Neural-network predictions (not first-principles results):

ML-r2SCAN+rVV10 gives glassy GeSbTe (atomic ratio Ge:Sb:Te = 23:15:62) (remark: a learned potential made the glass) a mass density (ρ) of 5.6 g/cm^3. ML-r2SCAN predicts that non-crystalline CoBiW (atomic ratio Co:Bi:W = 78:17:5) (remark: a learned potential made the glass) has a mass density (ρ) of 10.2 g/cm^3. ML-r2SCAN gives non-crystalline NiTiAlSi (atomic ratio Ni:Ti:Al:Si = 51:25:16:8) (remark: a learned potential made the glass) a mass density (ρ) of 6.3 g/cm^3. ML-r2SCAN+rVV10 predicts that glassy Sn19Zn17Ga3.6O60.4 (remark: a learned potential made the glass) has a mass density (ρ) of 6.2 g/cm^3. ML-r2SCAN+rVV10 predicts that glassy In–Ge–La–O–N (17.2 at.% In, 13.3 at.% Ge, 12.5 at.% La, 28.5 at.% O and 28.5 at.% N) (remark: a learned potential made the glass) has a mass density (ρ) of 6.2 g/cm^3. ML-r2SCAN+rVV10 predicts that glassy K25.7Ge13.1Nb6.3O54.9 (remark: a learned potential made the glass) has a mass density (ρ) of 3.5 g/cm^3. ML-r2SCAN+rVV10 predicts that glassy HfSe (remark: a learned potential made the glass) has a mass density (ρ) of 9.5 g/cm^3. ML-r2SCAN+rVV10 gives amorphous Sb16Si4Te80 (remark: a learned potential made the glass) a mass density (ρ) of 5.7 g/cm^3. ML-r2SCAN+rVV10 predicts that glassy Zr27.9Bi6.5O65.6 (remark: a learned potential made the glass) has a mass density (ρ) of 6.2 g/cm^3. ML-r2SCAN+rVV10 predicts that glassy Ge17.4Mg12.4Sr11.6O58.7 (remark: a learned potential made the glass) has a mass density (ρ) of 4.2 g/cm^3. ML-r2SCAN+rVV10 predicts that amorphous P65Zn35 oxide (remark: a learned potential made the glass) has a mass density (ρ) of 3.1 g/cm^3. ML-r2SCAN+rVV10 predicts that glassy Nb20.5Ba14.2O65.3 (remark: a learned potential made the glass) has a mass density (ρ) of 4.9 g/cm^3. ML-r2SCAN+rVV10 gives glassy Ti27.3Si4.4Ba2.4O65.9 (remark: a learned potential made the glass) a mass density (ρ) of 3.8 g/cm^3. ML-r2SCAN+rVV10 predicts that amorphous Al73Si18Na9 oxide (remark: a learned potential made the glass) has a mass density (ρ) of 2.9 g/cm^3. ML-r2SCAN gives non-crystalline HfFeTaCa (atomic ratio Hf:Fe:Ta:Ca = 48:28:15:9) (remark: a learned potential made the glass) a mass density (ρ) of 11.6 g/cm^3. ML-r2SCAN+rVV10 predicts that glassy Bi20Te11.7Al6O62.3 (remark: a learned potential made the glass) has a mass density (ρ) of 7.0 g/cm^3. ML-r2SCAN+rVV10 gives glassy Zr19Ti11.2Sc3.7O66 (remark: a learned potential made the glass) a mass density (ρ) of 4.9 g/cm^3. ML-r2SCAN gives glassy NiMgB (atomic ratio Ni:Mg:B = 20:9:71) (remark: a learned potential made the glass) a mass density (ρ) of 5.0 g/cm^3. ML-r2SCAN+rVV10 predicts that glassy Al30.4Si5.9Zn3.2O60.6 (remark: a learned potential made the glass) has a mass density (ρ) of 3.2 g/cm^3. ML-r2SCAN+rVV10 predicts that glassy InGeSe (atomic ratio In:Ge:Se = 17:52:31) (remark: a learned potential made the glass) has a mass density (ρ) of 5.3 g/cm^3. ML-r2SCAN+rVV10 predicts that glassy HfSnSiS (atomic ratio Hf:Sn:Si:S = 42:3:15:40) (remark: a learned potential made the glass) has a mass density (ρ) of 8.7 g/cm^3. ML-r2SCAN+rVV10 gives amorphous C64Al29La7 oxynitride with 31% N (remark: a learned potential made the glass) a mass density (ρ) of 3.5 g/cm^3. ML-r2SCAN gives non-crystalline NiCuTaCo (atomic ratio Ni:Cu:Ta:Co = 67:19:7:7) (remark: a learned potential made the glass) a mass density (ρ) of 10.0 g/cm^3. ML-r2SCAN+rVV10 gives glassy Ta18B8.7P4.3O68.9 (remark: a learned potential made the glass) a mass density (ρ) of 5.5 g/cm^3. ML-r2SCAN predicts that non-crystalline CoMoSc (atomic ratio Co:Mo:Sc = 76:15:9) (remark: a learned potential made the glass) has a mass density (ρ) of 8.4 g/cm^3. ML-r2SCAN+rVV10 gives glassy Si12.7Zr12.3Hf8.3O66.7 (remark: a learned potential made the glass) a mass density (ρ) of 5.1 g/cm^3. ML-r2SCAN+rVV10 gives glassy Al–Si–O–N (20.3 at.% Al, 18 at.% Si, 51.8 at.% O and 9.9 at.% N) (remark: a learned potential made the glass) a mass density (ρ) of 2.8 g/cm^3. ML-r2SCAN+rVV10 predicts that glassy Si–B–O–N (34.5 at.% Si, 1.8 at.% B, 47.8 at.% O and 15.9 at.% N) (remark: a learned potential made the glass) has a mass density (ρ) of 2.4 g/cm^3. ML-r2SCAN+rVV10 predicts that glassy GeTeSeS (atomic ratio Ge:Te:Se:S = 12:19:32:37) (remark: a learned potential made the glass) has a mass density (ρ) of 3.9 g/cm^3. ML-r2SCAN+rVV10 gives glassy SbSe9 (remark: a learned potential made the glass) a mass density (ρ) of 4.5 g/cm^3. ML-r2SCAN+rVV10 predicts that glassy Y32.6Hf6.2O61.2 (remark: a learned potential made the glass) has a mass density (ρ) of 5.8 g/cm^3. ML-r2SCAN+rVV10 predicts that glassy Lu28.4B11.6O60 (remark: a learned potential made the glass) has a mass density (ρ) of 7.8 g/cm^3.